Neural-network predictions (not simulated directly)

With ML-r2SCAN+rVV10, we obtain for Pm-3m SrHg(110) on P4/mmm CoPt(101) (remark: this method failed a lab check) a work of separation of 2.36 J m⁻².
Calculations on GaAs (111)B with a hexagonal MoTe2 (0001) overlayer, coincidence cell 2 with ML-r2SCAN+rVV10 (remark: this method failed a lab check) yield a work of separation of 0.38 J m⁻².
Calculations on Cmcm Gd3NbO7(100) on Pm-3m HoRh(110) with ML-r2SCAN+rVV10 (remark: this method failed a lab check) yield a work of separation of 1.94 J m⁻².
With ML-r2SCAN+rVV10, we obtain for Cmcm InBr(010) on P42/m La2Pd2O5(100) (remark: this method failed a lab check) a work of separation of 0.86 J m⁻².